Machine-learning estimates, not calculations

c-Si, Cu_i interstitial beside K in place of one Si atom by ML-HSE06 (remark: shallow levels aren't counted) => location of ε(0/-1) above the valence band edge 0.78 eV
baddeleyite-type HfO2, Br at a site normally held by O adjacent to substitutional Sn on the Hf site by estimated HSE06 => neutral-state association energy 1.23 eV
cubic Sc2O3 (Ia-3), extra, interstitial chromium atom paired with an extra, interstitial sodium atom by estimated HSE06 => binding energy (positive if they attract) (Cr_i(+2) + Na_i(+1) → Cr_i–Na_i(+3)) -0.32 eV
bulk 2H-WS2, Cl on S's site next to Zn on W's site by ML-estimated HSE06 => energy gain upon Cl_S(+1) + Zn_W(-3) → Cl_S–Zn_W(-2) 2.14 eV
hexagonal BN, complex of one Be atom in place of a host B atom and a single Cl interstitial at nearest-neighbour separation by surrogate HSE06 => fixed-charge binding energy for Be_B(0) + Cl_i(+1) → Be_B–Cl_i(+1) 1.62 eV
monoclinic ZrO2, interstitial oxygen beside boron in place of one zirconium atom by ML-HSE06 (remark: shallow levels aren't counted) => -1/-3 thermodynamic level (from VBM) 2.62 eV
germanium, mobile interstitial Ag [+2] by ML-r2SCAN => hopping barrier for long-range diffusion 0.39 eV
GaAs (F-43m), C_Ga with a neighbouring V_Ga with charge -2, zinc-blende by surrogate r2SCAN => migration energy 2.87 eV
InGaZnO4 (P2/m), Zn vacancy beside Ag replacing a Zn atom, an ordered alloy by ML-predicted HSE06 => binding energy (Fermi level at mid-gap) -0.12 eV
3C-SiC, vacancy-mediated Sr_Si (V_Si partner) in charge state +2 by surrogate r2SCAN => hopping barrier for long-range diffusion 5.34 eV
hafnon, HfSiO4, S occupying one O site directly beside Fe at a site normally held by Hf by ML-HSE06 => stabilization energy of the pair in Fe_Hf(-1) + S_O(0) → Fe_Hf–S_O(-1) 0.91 eV
β-Si3N4, C on Si's site next to Zn on Si's site by estimated HSE06 => binding energy (positive if they attract) (C_Si(-2) + Zn_Si(-2) → C_Si–Zn_Si(-4)) -1.12 eV
AlAs, +1 state of Zr(i), zinc-blende by ML-r2SCAN => energy barrier for diffusion (excluding formation) 2.06 eV
α-quartz GeO2, first-neighbour pair formed by substitutional Be on the Ge site and Y occupying one Ge site by estimated HSE06 => binding energy of the complex formed via Be_Ge(-2) + Y_Ge(-1) → Be_Ge–Y_Ge(-3) -1.1 eV
Hf0.5Zr0.5O2 in hafnia's polar orthorhombic form, with Hf and Zr in alternate (001) planes, H atom at an interstitial site beside an Ag_Hf substitution by estimated HSE06 (remark: shallow levels aren't counted) => position of the +2/+1 level above the VBM 0.34 eV
Y2O3 (Ia-3), N migration by the interstitial mechanism, bixbyite, charge -1 by estimated r2SCAN => activation energy for migration 1.45 eV
alpha-GaN, F_N-Be_i complex by ML-estimated HSE06 (remark: shallow levels aren't counted) => ε(+4/+2) above the valence band maximum 1.43 eV
α-SnO, As on Sn's site next to interstitial Cu by ML-predicted HSE06 => energy lowering upon pairing, As_Sn(+1) + Cu_i(+1) → As_Sn–Cu_i(+2) 0.02 eV
Y3Al5O12 (Ia-3d), N interstitial in charge state +1, garnet by surrogate HSE06 => migration barrier 1.47 eV
BAs (F-43m), Sb on interstitial sites carrying total charge -1, zinc-blende by estimated r2SCAN => migration energy 1.65 eV
MgO (Fm-3m), Hf in place of one Mg atom paired with substitutional Zr on the Mg sublattice by ML-predicted HSE06 => binding energy (positive if they attract) (Fermi level at mid-gap) -1.71 eV
zircon (ZrSiO4), Be atom occupying a Zr site next to C at an O site by surrogate HSE06 => charge-conserving binding energy for Be_Zr(-2) + C_O(+6) → Be_Zr–C_O(+4) 5.24 eV
SnO2 (P42/mnm), Fe migration by the vacancy mechanism, rutile, on Sn's site, paired with a vacancy of Sn, charge 0 by ML-predicted r2SCAN => energy barrier for diffusion (excluding formation) 3.5 eV
hexagonal La2O3, single P atom replacing La with one Ga atom in place of a host La atom as its nearest neighbour by ML-HSE06 (remark: shallow levels aren't counted) => transition level above valence band (0/-2) 4.28 eV